Surrogate-model predictions

formula	method	remark	result
Ta (100)/Na (110) interface	surrogate r2SCAN+rVV10	-	work of separation (WoS) 1.1 J/m^2
V (110)/LaOF (100) interface	surrogate r2SCAN+rVV10	this method failed a lab check: work of separation	work of separation (WoS) 1.7 J/m^2
Ni (111) on top of monoclinic tungsten trioxide-structured WO$_{3}$ ($\bar{1}$01)	surrogate r2SCAN+rVV10	this method failed a lab check: a work of adhesion's change between two substrates	interfacial cleavage energy 1 J/m^2
NbO (100)/TiO (201) interface	surrogate r2SCAN+rVV10	-	work of separation (WoS) 3 J/m^2
Cd (0001)/Sc$_{5}$Si$_{3}$ (10$\bar{1}$0) interface	surrogate r2SCAN+rVV10	-	work of separation (WoS) 2.1 J/m^2
Na (110) on top of CuAl2-structured Mo$_{2}$B (101)	surrogate r2SCAN+rVV10	this method has passed no lab check, and failed one on pairs that react	interfacial cleavage energy 1.5 J/m^2
Rh (111) on top of rhombohedral trifluoride-structured AlF$_{3}$ (10$\bar{1}$0)	surrogate r2SCAN+rVV10	this method failed a lab check: a work of adhesion's change between two substrates	interfacial cleavage energy 0.2 J/m^2
Fm-3m SrS(100) on P42/mnm MnF2(100)	surrogate r2SCAN+rVV10	-	work of separation (WoS) 0.7 J/m^2
ZrTe$_{2}$ (0001)/Y$_{3}$GaO$_{6}$ (110) interface	surrogate r2SCAN+rVV10	this method failed a lab check: work of separation	work of separation (WoS) 0.4 J/m^2
ZrB$_{12}$ (100)/Tb (10$\bar{1}$0) interface	surrogate r2SCAN+rVV10	-	work of separation (WoS) 4.2 J/m^2
P42/n Hf3Ge(100) on Cmcm Pd3S(001)	surrogate r2SCAN+rVV10	-	work of separation (WoS) 4.3 J/m^2
Pt$_{2}$Te$_{3}$ (0001)/SrZn$_{2}$P$_{2}$ (0001) interface	surrogate r2SCAN+rVV10	this method failed a lab check: work of separation	work of separation (WoS) 0.7 J/m^2
Pmmn Cu3Al(100) on Pm-3m YMg(100)	surrogate r2SCAN+rVV10	-	work of separation (WoS) 2.5 J/m^2
IrO$_{2}$ (100)/CsO (011) interface	surrogate r2SCAN+rVV10	this method failed a lab check: work of separation	work of separation (WoS) 0.9 J/m^2
hexagonal GaN (11$\bar{2}$0)/CaZnF$_{4}$ (001) interface	surrogate r2SCAN+rVV10	-	work of separation (WoS) 2 J/m^2
V (110)/Na$_{2}$Te (111) interface	surrogate r2SCAN+rVV10	this method failed a lab check: work of separation	work of separation (WoS) 0.7 J/m^2
MgV$_{2}$O$_{6}$ (001)/Cs$_{2}$HgO$_{2}$ (101) interface	surrogate r2SCAN+rVV10	-	work of separation (WoS) 0.2 J/m^2
PbF$_{2}$ (110)/BaPbO$_{3}$ (100) interface	surrogate r2SCAN+rVV10	-	work of separation (WoS) 0.7 J/m^2
Pm-3m ScPd3(111) on P63/mmc Tb(0001)	surrogate r2SCAN+rVV10	-	work of separation (WoS) 3.3 J/m^2
P4/nmm CuMnAs(001) on Fm-3m YN(100)	surrogate r2SCAN+rVV10	this method failed a lab check: work of separation	work of separation (WoS) 1.8 J/m^2
B$_{6}$As (0001)/MgO$_{2}$H$_{2}$ (0001) interface	surrogate r2SCAN+rVV10	-	work of separation (WoS) 0.4 J/m^2
RuAl (110)/TaGe$_{2}$ (10$\bar{1}$1) interface	surrogate r2SCAN+rVV10	-	work of separation (WoS) 3.4 J/m^2
Cmcm BaPd(010) on Pm-3m CoGa(110)	surrogate r2SCAN+rVV10	-	work of separation (WoS) 1.4 J/m^2
Na$_{2}$PtO$_{2}$ (001)/GaP (110) interface	surrogate r2SCAN+rVV10	-	work of separation (WoS) 0.5 J/m^2
PdSb$_{2}$ (110)/Y$_{2}$C (0001) interface	surrogate r2SCAN+rVV10	-	work of separation (WoS) 2.6 J/m^2
P63mc ZnO(10-10) on Pnma Sr2Ge(001)	surrogate r2SCAN+rVV10	-	work of separation (WoS) 1.6 J/m^2
Fm-3m Au(110) on I41/amd Sn(110)	surrogate r2SCAN+rVV10	-	work of separation (WoS) 2.1 J/m^2
Nb$_{2}$AlC (0001)/BaMoO$_{3}$ (110) interface	surrogate r2SCAN+rVV10	-	work of separation (WoS) 2.8 J/m^2
TiAl (110)/Sr$_{2}$GeSe$_{4}$ (010) interface	surrogate r2SCAN+rVV10	this method failed a lab check: work of separation	work of separation (WoS) 1.1 J/m^2
Ti$_{3}$AlC$_{2}$ (0001)/RuAl (111) interface	surrogate r2SCAN+rVV10	-	work of separation (WoS) 5.4 J/m^2
VNi$_{3}$ (101)/Ag (110) interface	surrogate r2SCAN+rVV10	-	work of separation (WoS) 3.5 J/m^2
Mg (10$\bar{1}$0)/Ag$_{2}$BaGeS$_{4}$ (110) interface	surrogate r2SCAN+rVV10	this method failed a lab check: work of separation	work of separation (WoS) 1.3 J/m^2